Y3CoPd (space group C2/m, No. 12) by ML-r2SCAN -> phonon-limited resistivity at 300 K 103 μΩ cm
La3Pd4Si4 (space group Immm, No. 71) by ML-r2SCAN -> phonon-limited resistivity at 300 K 70 μΩ cm
Ca4In3Ir14Au17 (space group C2) by ML-PBEsol -> phonon-limited resistivity at 300 K 66 μΩ cm
HfBeB2 (space group Pnma, No. 62) by ML-r2SCAN -> phonon-limited resistivity at 300 K 16.1 μΩ cm